Estimated by a model fitted to DFT

surrogate HSE06 predicts that the Sc_Be substitutional defect with Co at an interstitial site as its nearest neighbour in bromellite (BeO) has an energy released by the reaction Sc_Be(+1) + Co_i(-1) → Sc_Be–Co_i(0) of 2.5 eV.

ML-predicted HSE06 predicts that one Al atom in place of a host Si atom immediately neighbouring a single Ga atom replacing Si in diamond cubic Si (Fd-3m) has a binding energy (positive if they attract) (Al_Si(-1) + Ga_Si(-1) → Al_Si–Ga_Si(-2)) of -0.67 eV.

ML-HSE06 gives Se on the C site next to a Si_C substitution in diamond an energy gain upon Se_C(+1) + Si_C(0) → Se_C–Si_C(+1) of -0.85 eV.

ML-estimated HSE06 predicts that a complex of Y at a Si site and an extra, interstitial K atom in α-quartz SiO2 has a neutral complex dissociation energy of 6.97 eV.

ML-predicted HSE06 gives a single In atom replacing Y in the first coordination shell of Zn on the Y sublattice in bixbyite Y2O3 an energy released by the reaction In_Y(-2) + Zn_Y(-1) → In_Y–Zn_Y(-3) of 0.07 eV.

surrogate HSE06 predicts that a single O interstitial immediately neighbouring a single Al atom replacing Zn in wurtzite ZnO has a neutral complex dissociation energy of 0.15 eV.

ML-estimated HSE06 predicts that an Y_La substitution beside tungsten replacing a lanthanum atom in hexagonal La2O3 has a neutral binding energy of 0.13 eV.

ML-predicted HSE06 predicts that an extra, interstitial H atom beside substitutional I on the O sublattice in monoclinic ZrO2 has a Fermi-level-dependent binding energy at mid-gap of 0.12 eV.

ML-HSE06 predicts that substitutional In on the Ga sublattice paired with interstitial N in zinc-blende GaAs has a Fermi-level-dependent binding energy at the valence band's top of 0.1 eV.

ML-HSE06 predicts that the nearest-neighbour configuration of P occupying one In site and the Si-on-In substitution in In0.5Ga0.5As, with In and Ga in alternate (001) planes (the real alloy is mostly random) has a binding energy when E_F lies at mid-gap of -0.31 eV.

ML-predicted HSE06 predicts that a single Al atom replacing Si directly beside La substituting for Si in Si2N2O (Cmc21) has a binding energy (positive if they attract) (Al_Si(-1) + La_Si(-1) → Al_Si–La_Si(-2)) of -0.71 eV.

surrogate HSE06 gives the first-neighbour pair formed by O at an interstitial site and a single Be atom replacing Hf in monoclinic HfO2 (P21/c) a fixed-charge binding energy (q = 0) of 1.93 eV.